Approximate values from a learned model

[ML-r2SCAN+rVV10] Na4US5 [I4/m]: specific heat c_v at 298 K = 0.468 J/(g K)
[ML-r2SCAN+rVV10] Te2S [P31m]: specific heat c_v at 298 K = 0.254 J/(g K)